ML-r2SCAN+rVV10 shifted to the HSE06 gap gives C13H13BrAg4O [P-1] a Abbe number of 16.8.
ML-r2SCAN+rVV10 shifted to the HSE06 gap predicts that rubidium thallium gallium chloride (RbTlGa2Cl8) [R-3, No. 148] has a Abbe number of 37.4.
ML-r2SCAN shifted to the HSE06 gap gives Cs2KPu2Te2O12 [P-3m1] a Abbe number of 13.8.
ML-r2SCAN+U shifted to the HSE06 gap predicts that B2V4O13 [P21/c, No. 14] has a Abbe number of 13.9.
ML-r2SCAN shifted to the HSE06 gap gives dipotassium tetrafluoroberyllate [R-3, No. 148] a Abbe number of 122.
ML-r2SCAN+U shifted to the HSE06 gap predicts that aluminum chromium oxide (Al4Cr2O9) [P-3c1, No. 165] has a Abbe number of 50.2.
ML-r2SCAN shifted to the HSE06 gap predicts that yttrium gallium fluoride (YGaF6) [Fm-3m, No. 225] has a Abbe number of 100.
ML-r2SCAN+rVV10 shifted to the HSE06 gap predicts that C24H20Cl2Br4 [P-1, No. 2] has a Abbe number of 12.8.